Predictions of a model fitted to DFT for known or invented materials:

ML-r2SCAN+rVV10 gives Cu2TaSe4 (P-1) a D(E$_{F}$) of 0.411 per eV per atom.